Surrogate-model predictions

- Ti$_{3}$O(10-11) (P-31c) on top of ZrSi$_{2}$(010) (Cmcm): surrogate r2SCAN+rVV10 work of separation 4.51 J/m²
- Pd$_{3}$B(001) (Pnma) on top of Ga$_{2}$Se$_{3}$(010) (Cc): surrogate r2SCAN+rVV10 (remark: this method failed a lab check: work of separation) work of separation 1.27 J/m²
- C2/m Ta2Te3(20-1) on R-3c TeO3(01-12): surrogate r2SCAN+rVV10 (remark: this method failed a lab check: work of separation) work of separation 0.76 J/m²
- ScPt(110) (Pm-3m) on top of KO(010) (Cmce): surrogate r2SCAN+rVV10 (remark: this method failed a lab check: work of separation) work of separation 1.05 J/m²
- Ta$_{3}$Al$_{2}$C(110) (P4$_{1}$32) on top of LiPb(01-12) (R-3m): surrogate r2SCAN+rVV10 work of separation 2 J/m²
- LaMg$_{3}$(100) (Fm-3m) on top of ZrSi$_{2}$(001) (Cmcm): surrogate r2SCAN+rVV10 work of separation 1.99 J/m²
- GdGaO$_{3}$(110) (Pnma) on top of ZnPtF$_{6}$(01-12) (R-3): surrogate r2SCAN+rVV10 work of separation 1.41 J/m²
- Fm-3m Co2MnSi(111) on P-3m1 Ti2O(0001): surrogate r2SCAN+rVV10 work of separation 4.88 J/m²
- ZrOS(100) (P2$_{1}$3) on top of AgCuS(010) (Cmcm): surrogate r2SCAN+rVV10 work of separation 1.4 J/m²
- Cu(110) (Fm-3m) on top of Ti$_{3}$Al(10-10) (P6$_{3}$/mmc): surrogate r2SCAN+rVV10 work of separation 3.42 J/m²
- Zn$_{3}$Mo$_{2}$O$_{9}$(10-2) (P2$_{1}$/m) on top of CaSO$_{4}$(010) (Cmcm): surrogate r2SCAN+rVV10 work of separation 0.47 J/m²
- ZrS$_{2}$(0001) (P-3m1) on top of PtS(110) (P4$_{2}$/mmc): surrogate r2SCAN+rVV10 work of separation 0.61 J/m²
- Si$_{3}$N$_{4}$(10−10) (α-silicon nitride structure) with a Sr(111) overlayer: surrogate r2SCAN+rVV10 (remark: this method failed its lab check) work of separation 2.28 J/m²
- Pm-3m TiIr3(100) on P21/m HfSe3(001): surrogate r2SCAN+rVV10 (remark: this method failed a lab check: work of separation) work of separation 2.24 J/m²
- Sr(10-11) (P6$_{3}$/mmc) on top of ScAl$_{3}$(100) (Pm-3m): surrogate r2SCAN+rVV10 work of separation 1.66 J/m²
- ScGe$_{2}$(010) (Cmcm) on top of CeO$_{2}$(110) (Fm-3m): surrogate r2SCAN+rVV10 (remark: this method failed a lab check: work of separation) work of separation 2.8 J/m²